Estimated by a model fitted to DFT

Calculations on hexagonal PtSb(101̄0) on top of tetragonal Si₃Ge(210) [diamond structure (310)] with ML-predicted r2SCAN+rVV10 (remark: this method failed a lab check: work of separation) yield a work per unit area to separate the interface into two free surfaces of 1.96 J m⁻². With ML-predicted r2SCAN+rVV10, we obtain for cubic ScNi₂(100) on top of orthorhombic TiB(001) a work per unit area to separate the interface into two free surfaces of 4.01 J m⁻². Calculations on cubic Ag(110) on top of rhombohedral Al₂O₃(011̄2) with ML-predicted r2SCAN+rVV10 (remark: this method failed a lab check: work of separation) yield a work per unit area to separate the interface into two free surfaces of 0.82 J m⁻². Calculations on monoclinic CoGe(001) on top of orthorhombic MoO₃(100) with ML-predicted r2SCAN+rVV10 (remark: this method failed a lab check: work of separation) yield a work per unit area to separate the interface into two free surfaces of 1.37 J m⁻². With ML-predicted r2SCAN+rVV10, we obtain for tetragonal Pd₄S(100) on top of cubic AlP(110) (remark: this method failed a lab check: work of separation) a work per unit area to separate the interface into two free surfaces of 2.59 J m⁻². Calculations on cubic Mo₃Si(100) on top of cubic Ag₂O(100) with ML-predicted r2SCAN+rVV10 (remark: this method failed a lab check: work of separation) yield a work per unit area to separate the interface into two free surfaces of 3.9 J m⁻². With ML-predicted r2SCAN+rVV10, we obtain for I41/amd YVO4(100) on Fdd2 Ba3P4(010) a work per unit area to separate the interface into two free surfaces of 0.76 J m⁻². With ML-predicted r2SCAN+rVV10, we obtain for a CoAl(110) coating on K-ended KMgF₃(001) (remark: this method failed a lab check: a work of adhesion's change between two substrates) a reversible work per unit area to separate the interface into two free surfaces of 0.3 J m⁻². Calculations on cubic Mo₃Ge(110) on top of hexagonal Re(101̄1) with ML-predicted r2SCAN+rVV10 yield a work per unit area to separate the interface into two free surfaces of 5.49 J m⁻². With ML-predicted r2SCAN+rVV10, we obtain for an Ir(111) coating on ε-TaN-type TaN(101̄1) (remark: this method has passed no lab check, and failed one on pairs that react) a reversible work per unit area to separate the interface into two free surfaces of 3.82 J m⁻². Calculations on P63/mmc Cr2AlC(0001) on P21/c MoO2(010) with ML-predicted r2SCAN+rVV10 yield a work per unit area to separate the interface into two free surfaces of 3.62 J m⁻². Calculations on cubic TmTl(100) on top of cubic Si(100) with ML-predicted r2SCAN+rVV10 (remark: this method failed a lab check: work of separation) yield a work per unit area to separate the interface into two free surfaces of 3.61 J m⁻². With ML-predicted r2SCAN+rVV10, we obtain for orthorhombic NiSb₂(010) on top of cubic LuRh₂(100) a work per unit area to separate the interface into two free surfaces of 3.05 J m⁻². With ML-predicted r2SCAN+rVV10, we obtain for a Hf(0001) coating on Li₂O(111) (remark: this method failed a lab check: a work of adhesion's change between two substrates) a reversible work per unit area to separate the interface into two free surfaces of 0.86 J m⁻². Calculations on hexagonal Tc(0001) on top of rhombohedral B₁₃C₂(011̄5) with ML-predicted r2SCAN+rVV10 yield a work per unit area to separate the interface into two free surfaces of 4.47 J m⁻². With ML-predicted r2SCAN+rVV10, we obtain for cubic Pd₁₆S₇(110) on top of cubic C(100) (remark: this method failed a lab check: work of separation) a work per unit area to separate the interface into two free surfaces of 4.54 J m⁻². Calculations on P63/mmc PtSn(10-10) on I4/mmm Pt2Si(112) with ML-predicted r2SCAN+rVV10 yield a work per unit area to separate the interface into two free surfaces of 2.43 J m⁻². Calculations on Pm-3m ErMg(110) on Fd-3m YRh2(110) with ML-predicted r2SCAN+rVV10 yield a work per unit area to separate the interface into two free surfaces of 3.46 J m⁻². Calculations on cubic TiC(100) on top of hexagonal Ho(101̄0) with ML-predicted r2SCAN+rVV10 yield a work per unit area to separate the interface into two free surfaces of 2.79 J m⁻². Calculations on orthorhombic LaYO₃(001) on top of monoclinic BaBiO₃(111) with ML-predicted r2SCAN+rVV10 yield a work per unit area to separate the interface into two free surfaces of 1.76 J m⁻². Calculations on orthorhombic Rb₂S₃(010) on top of cubic PbTe(100) with ML-predicted r2SCAN+rVV10 yield a work per unit area to separate the interface into two free surfaces of 0.37 J m⁻². Calculations on cubic HoS(100) on top of orthorhombic CsCuO(110) with ML-predicted r2SCAN+rVV10 (remark: this method failed a lab check: work of separation) yield a work per unit area to separate the interface into two free surfaces of 0.56 J m⁻². Calculations on cubic ScAl₃(100) on top of orthorhombic YSi(111) with ML-predicted r2SCAN+rVV10 yield a work per unit area to separate the interface into two free surfaces of 2.06 J m⁻². Calculations on orthorhombic Cu₂CdSiS₄(010) on top of cubic Xe(111) with ML-predicted r2SCAN+rVV10 yield a work per unit area to separate the interface into two free surfaces of 0.2 J m⁻². With ML-predicted r2SCAN+rVV10, we obtain for hexagonal BeO(112̄0) on top of rhombohedral BaSnF₆(112̄0) a work per unit area to separate the interface into two free surfaces of 0.55 J m⁻². With ML-predicted r2SCAN+rVV10, we obtain for Fm-3m NdS(100) on P63/mcm Zr5Ge3(10-10) a work per unit area to separate the interface into two free surfaces of 2.03 J m⁻². Calculations on cubic Au(100) on top of hexagonal K₃P(0001) with ML-predicted r2SCAN+rVV10 (remark: this method failed a lab check: work of separation) yield a work per unit area to separate the interface into two free surfaces of 0.85 J m⁻². Calculations on cubic TiRe(111) on top of cubic NdTe(100) with ML-predicted r2SCAN+rVV10 yield a work per unit area to separate the interface into two free surfaces of 2.53 J m⁻². Calculations on tetragonal Pt₃Ge(112) on top of tetragonal SnO₂(100) with ML-predicted r2SCAN+rVV10 (remark: this method failed a lab check: work of separation) yield a work per unit area to separate the interface into two free surfaces of 1.31 J m⁻². Calculations on tetragonal LaSF(001) on top of monoclinic Bi₂In₄S₉(100) with ML-predicted r2SCAN+rVV10 yield a work per unit area to separate the interface into two free surfaces of 0.42 J m⁻². Calculations on rhombohedral PdCoO₂(011̄2) on top of cubic Pb(100) with ML-predicted r2SCAN+rVV10 yield a work per unit area to separate the interface into two free surfaces of 1.3 J m⁻². With ML-predicted r2SCAN+rVV10, we obtain for trigonal BaMg₂Sb₂(0001) on top of orthorhombic CsO(011) a work per unit area to separate the interface into two free surfaces of 0.23 J m⁻².